A fitted model's guesses for possibly hypothetical materials.

* Ca2CrTaO6 [P21/m]: ML-r2SCAN+U shear modulus 104 GPa
* Mg5Bi4 [I4/m, no. 87]: ML-r2SCAN+rVV10 shear modulus 10.4 GPa
* NaLa2Sb3SeCl [C2/m, no. 12]: ML-r2SCAN+rVV10 shear modulus 27.3 GPa
* Ag6TiF12 [R-3, no. 148]: ML-r2SCAN shear modulus 8.7 GPa
* ZrNb2Al5 [I4/mmm, no. 139]: ML-r2SCAN shear modulus 81 GPa
* MoRh5 [P-62m, no. 189]: ML-r2SCAN shear modulus 134 GPa
* V2Te [P4/nmm, no. 129]: ML-r2SCAN+rVV10 shear modulus 31.9 GPa
* ScZr3N4 [P6_3/mmc, no. 194]: ML-r2SCAN shear modulus 164 GPa
* TbRh3Ag2 [P-3m1, no. 164]: ML-PBEsol shear modulus 55 GPa
* La2GaZnSi2 [P-6m2, no. 187]: ML-r2SCAN shear modulus 62 GPa
* SiCH3 [P-3, no. 147]: ML-r2SCAN shear modulus 13.7 GPa
* Ra3Sc4O9 [R-3m, no. 166]: ML-r2SCAN+rVV10 shear modulus 69 GPa